ML estimates for materials that may not exist.

With ML-HSE06 + SOC, we obtain for Si1−xGex (x = 0.75)/Si1−xGex (x = 0.9375) on Si0.75Ge0.25(110) a predicted first layer's gap of 0.66 eV.
With ML-r2SCAN+U, we obtain for MnCr2IrO8 in Cmmm a lowest plasmon of 9.6 eV.
Calculations on CaB2O3F2 in P31m with ML-r2SCAN+rVV10 yield a vibrational free energy (100 K) of 102.6 meV/atom.
Calculations on ordered Sr0.5Ca0.5Te in R-3m (calculated at 300 K) with ML-r2SCAN+rVV10 yield a lattice thermal diffusivity of 5.9 mm²/s.
Calculations on IrRhGaSi in F-43m with ML-r2SCAN meta-GGA yield an interband ε2 (1.5 eV) of 15.8.
With ML-r2SCAN meta-GGA, we obtain for Sr3Mg9Cu3Si20Au in P-62m a reflectance (650 nm) of 46.2 %.
Calculations on a substitutional Li impurity at the Mg site (Li_Mg) in ordered Mg0.25Zn0.75Te in P-43m with ML-DD-RSH-CAM (remark: further charges may be stable) yield a transition level below conduction band (0/-1) of 2.44 eV.
Calculations on Ti13RhAu6N8 in Fm-3m with ML-r2SCAN meta-GGA yield a permittivity at 633 nm (ε2) of 18.1.